Surrogate-model predictions

With estimated HSE06, we obtain for a Na_i interstitial beside Li on the Si site in alpha-quartz SiO2 a binding energy (positive if they attract) (Li_Si(-1) + Na_i(+1) → Li_Si–Na_i(0)) of 2.26 eV.